Values estimated by a neural network for known or invented materials (not first-principles results):

[ML-r2SCAN with hybrid band edges] a-Nd0.7Y0.3O2/InGaSb2 interface (remark: a learned potential made the glass; this method failed a lab check; 4f levels left out): band offset CBM(Nd0.7Y0.3O2) − CBM(InGaSb2) = 2.82 eV
[ML-r2SCAN with hybrid band edges] a-Sm0.6Ta0.4O1.9/4H-SiC interface (remark: a learned potential made the glass; this method failed a lab check; 4f levels left out): band offset CBM(Sm0.6Ta0.4O1.9) − CBM(4H-SiC) = 0.25 eV
[ML-r2SCAN with hybrid band edges] a-Si0.6Ba0.4O1.6/Si interface (remark: a learned potential made the glass; this method failed a lab check): band offset CBM(Si0.6Ba0.4O1.6) − CBM(Si) = 2.07 eV
[ML-r2SCAN with hybrid band edges] a-Sc0.9Mg0.1O1.45/1L WS2 interface (remark: a learned potential made the glass; this method failed a lab check): band offset CBM(Sc0.9Mg0.1O1.45) − CBM(WS2) = 2.52 eV
[ML-r2SCAN with hybrid band edges] a-B2Se3/GaN interface (remark: a learned potential made the glass; this method failed a lab check): band offset CBM(B2Se3) − CBM(GaN) = 1.98 eV
[ML-r2SCAN with hybrid band edges] amorphous Ta0.7Ga0.3O2.2 on GaN (remark: a learned potential made the glass; this method failed a lab check): band offset CBM(Ta0.7Ga0.3O2.2) − CBM(GaN) = 1.51 eV
[ML-r2SCAN with hybrid band edges] a-Ga0.5Sn0.5O1.07N0.46/4H-SiC interface (remark: a learned potential made the glass; this method failed a lab check): band offset CBM(Ga0.5Sn0.5O1.07N0.46) − CBM(4H-SiC) = -1.55 eV
[ML-r2SCAN with hybrid band edges] a-Be0.8Ti0.2O1.2/GaN interface (remark: a learned potential made the glass; this method failed a lab check): band offset CBM(Be0.8Ti0.2O1.2) − CBM(GaN) = 1.57 eV
[ML-r2SCAN with hybrid band edges] a-Lu2Ge2O7/GaN interface (remark: a learned potential made the glass; this method failed a lab check): band offset CBM(Lu2Ge2O7) − CBM(GaN) = 1.30 eV
[ML-r2SCAN with hybrid band edges] a-NbYO4/4H-SiC interface (remark: a learned potential made the glass; this method failed a lab check): band offset CBM(NbYO4) − CBM(4H-SiC) = -0.28 eV
[ML-r2SCAN with hybrid band edges] amorphous Si0.8Ta0.2O1.8N0.2 on SiGe3 (remark: a learned potential made the glass; this method failed a lab check): band offset CBM(Si0.8Ta0.2O1.8N0.2) − CBM(SiGe3) = 2.51 eV
[ML-r2SCAN with hybrid band edges] a-Ta0.9Ga0.1O2.4/1L WS2 interface (remark: a learned potential made the glass; this method failed a lab check): band offset CBM(Ta0.9Ga0.1O2.4) − CBM(WS2) = 0.69 eV